# ML estimates for real and hypothetical materials (not calculations)

ML-r2SCAN+U run on Er2Co(SO4)2(TeO3)2 (P-1) finished: VB1–VB2 splitting in the spin channel of the VBM = 0.09 eV
ML-r2SCAN meta-GGA run on Rb₂Cs₂OsO₄ (C2/m) finished: VB1–VB2 splitting in the spin channel of the VBM = 0.19 eV
ML-r2SCAN+U run on Ca₂CoNbO₆ (P2₁/c) finished: VB1–VB2 splitting in the spin channel of the VBM = 0.00 eV
ML-r2SCAN+U run on BaNV₂O₈ (P1) finished: VB1–VB2 splitting in the spin channel of the VBM = 0.71 eV
ML-r2SCAN+U run on Ni2GaNbO6 (Fm-3m) finished: VB1–VB2 splitting in the spin channel of the VBM = 0.00 eV
ML-r2SCAN+rVV10 run on CrC5NH5Cl3 (P-1) finished: VB1–VB2 splitting in the spin channel of the VBM = 0.02 eV
ML-r2SCAN meta-GGA run on CsCuBiF₆ (I4/mmm) finished: VB1–VB2 splitting in the spin channel of the VBM = 0.54 eV
ML-r2SCAN meta-GGA run on CaZr₂CrO₈ (Cmmm) finished: VB1–VB2 splitting in the spin channel of the VBM = 0.12 eV